{"compound": "Y2RhGa", "space_group": "P21/m", "method": "ML-r2SCAN", "bulk resistivity at room temperature [μΩ-cm]": 74}
{"compound": "In2Ga16Rh5", "space_group": "P213", "method": "ML-PBEsol+SOC", "bulk resistivity at room temperature [μΩ-cm]": 76}